| crystal | method | remark | interface separation energy [J/m2] |
|---|---|---|---|
| NiAl(110) deposited on N-terminated δ-MoN-structured MoN(11−20) | ML-r²SCAN+rVV10 | this method failed a lab check | 1.78 |
| Re(0001) deposited on wurtzite-structured BeO(11−20) | ML-r²SCAN+rVV10 | this method failed a lab check | 0.91 |
| Fe(110) deposited on FeSi-structured CoSi(110) | ML-r²SCAN+rVV10 | this method failed a lab check | 3.97 |
| Sn(100) deposited on scheelite-structured LiYF4(112) | ML-r²SCAN+rVV10 | this method failed a lab check | 0.29 |